Read every value below as a machine-learned estimate of what the stated method would give, not as a calculation or measurement. Some random noise has been added.

As for Ge (Fd-3m) containing a single Cu interstitial attached to the ZnV complex, the sequential binding energy (energy with which the preformed neutral cluster holds one further neutral interstitial) with ML-predicted HSE06 comes out at 3.1 eV.
If ML-predicted HSE06 is used for S substituting for Si in the first coordination shell of the W-on-Si substitution in silicon (remark: all defects neutral), the resulting defect-pair binding energy is about 1.8 eV.
Within ML-predicted HSE06, the binding energy (neutral pair relative to its separate neutral parts, positive if bound) for the Zr_Si substitutional defect paired with an extra Au atom between lattice sites at nearest-neighbour distance in Si (Fd-3m) comes to 2.35 eV.
The ML-predicted HSE06 number for the binding energy (separated minus paired, all defects neutral) of one Re atom in place of a host Si atom as a nearest neighbour of a single Mn interstitial in SiGe, ordered as zinc blende (the real alloy is random) is 1.98 eV.
Estimated defect binding energy (pair and separate parts all uncharged, positive means bound) for substitutional Pt on the Ge site paired with substitutional W on the Ge site at nearest-neighbour distance in germanium (ML-predicted HSE06): 0.70 eV.
With exchange and correlation described by ML-predicted HSE06, the stepwise interstitial binding energy for a single NV defect in silicon after capturing Nb at an interstitial site (remark: all defects neutral) is 3.1 eV.
[ML-predicted HSE06] The defect-pair binding energy (all species neutral, positive for attraction) for a complex of substitutional Re and F occupying one Si site at nearest-neighbour separation in Si (Fd-3m) is 2.1 eV.
Estimated capture energy (drop in energy on adding one neutral interstitial to the neutral cluster) for interstitial Zr attached to a cluster of two C substituted next to a vacancy in Ge (ML-predicted HSE06): 5.0 eV.
With exchange and correlation described by ML-predicted HSE06, the pairwise binding energy for Ga at a site normally held by Si immediately neighbouring substitutional Nb in Si (remark: all defects neutral) is 1.20 eV.
The ML-predicted HSE06 functional places the pair dissociation energy (energy needed to split the neutral pair into isolated neutral defects) for a defect pair in germanium with one vanadium atom in an interstitial position next to an interstitial Mn atom at 2.5 eV.
The value we adopt for the ML-predicted HSE06 association energy (energy released on pairing, with all species neutral) of Re at a site normally held by Ge directly beside the N_i defect in Ge (Fd-3m) is 2.3 eV.
Within ML-predicted HSE06, the pairwise binding energy for Li occupying one Si site and substitutional Ti side by side in Si (Fd-3m) (remark: all defects neutral) comes to 2.7 eV.
